Machine-learning estimates for real and hypothetical materials:

| Crystal | Symmetry | Case | Method | Remark | Result |
|---|---|---|---|---|---|
| β-AlGaO3/β-Al1.5Ga0.5O3 on β-Ga2O3(−201) | - | - | an ML model of a dielectric-dependent hybrid + SOC | this method failed a lab check | valence band offset E_v(first layer) − E_v(second layer) 0.18 eV |
| AlAs₀.₅₆₂₅P₀.₄₃₇₅/Al₀.₃₇₅Ga₀.₆₂₅As, coherently strained to (001)-oriented InP | - | - | ML-HSE06 + SOC | this method failed a lab check | valence band offset E_v(first layer) − E_v(second layer) -0.45 eV |
| KTa0.25Nb0.75O3/K0.5Ag0.5NbO3 on Ba0.5Sr0.5TiO3(001) | - | - | an ML model of a dielectric-dependent hybrid + SOC | this method failed a lab check | conduction band offset E_c(second layer) − E_c(first layer) 0.00 eV |
| MnGe2Se4 | Pnma | - | ML-r2SCAN+rVV10 | - | predicted VBM–CBM gap 0.84 eV |
| O₄ScV | Cmcm, no. 63 | point defect Ti_Sc | ML-HSE06 | further charges may be stable | E(0/-) - E_VBM 4.59 eV |
| Ru₂Te₂TiZr | P4̄m2, no. 115 | (112)-oriented surface | ML-r²SCAN | - | ionization energy 3.91 eV |
| SrMg6In2 | P4/mmm | (112) surface | ML-r²SCAN | - | electron work function 3.69 eV |
| Al₂Bi₂F₉Se₂ | C2/m, no. 12 | - | ML-r2SCAN+rVV10 | - | m_h* 1.70 mₑ |
| CdS₀.₃₁₂₅Se₀.₆₈₇₅/In₀.₁₈₇₅Ga₀.₈₁₂₅Sb, coherently strained to (001)-oriented GaSb | - | - | ML-HSE06 + SOC | this method failed a lab check | conduction band offset E_c(second layer) − E_c(first layer) 0.51 eV |
| NiSiTe | Pca21 | - | ML-PBEsol + SOC | - | resistivity ρ at 300 K 44.1 μΩ·cm |
| HfLu₂Se₄ | R3m, no. 160 | - | ML-r²SCAN | - | G 26.4 GPa |
| Ag | Fm-3m | dilute Cu solute | ML-r²SCAN | - | heat of solution ΔH_sol from the pure element 0.42 eV |
| rhombohedral CdCl₂(0001) covered by hexagonal Al₅C₃N(0001), fit 2 | - | - | ML-r2SCAN+rVV10 with HSE06 band edges | - | valence band offset E_v(film) − E_v(substrate) 4.11 eV |
| Ti | P63/mmc | dilute Cu solute | ML-r²SCAN | - | heat of solution ΔH_sol from the pure element 0.38 eV |
| bilayer CrHCl | - | - | ML-r2SCAN+rVV10 | this method failed a lab check | W_sep 0.255 J/m² |
| F₄LuNa | I4₁/a, no. 88 | - | ML-HSE06 | - | high-frequency dielectric constant 2.14 |
| B₂S₃ | Cm, no. 8 | (113̄)-oriented surface | ML-r2SCAN+rVV10 | - | ionization energy 6.19 eV |
| Li2Er2TaAlO8 | P21 | - | ML-r2SCAN, quasi-harmonic to first order | - | average linear CTE at 300 K (r2SCAN) 9.8 10⁻⁶/K |
| IrSb₈Si₇W₁₆ | Cmcm, no. 63 | (170)-oriented surface | ML-r²SCAN | - | electron work function 4.62 eV |
| amorphous titanium-tellurium-selenium (63 at.% Ti, 12 at.% Te and 25 at.% Se) | - | - | ML-r2SCAN+rVV10 | a learned potential made the glass | formation energy per atom -0.73 eV per atom |
| 1L WSi₂N₄ supported on Ti₃C₂Cl₂ | - | - | ML-r2SCAN+rVV10 | - | unrelaxed separation energy per unit area 0.30 J/m² |
| amorphous Si₂₅.₉B₅.₇Nb₄.₃O₅₀N₁₄.₁ | - | - | ML-r2SCAN with HSE06's shift | a learned potential made the glass; this method failed a lab check | predicted E_g (Tauc) 3.98 eV |
| orthorhombic BaTiO₃(100) covered by orthorhombic SrH₂(001) | - | - | ML-r2SCAN+rVV10 with HSE06 band edges | - | valence band offset E_v(film) − E_v(substrate) 1.24 eV |
| crystalline YHfN₂ on a-HfO₂ | - | - | ML-r²SCAN | a learned potential made the glass; this method failed a lab check | effective work function 3.34 eV |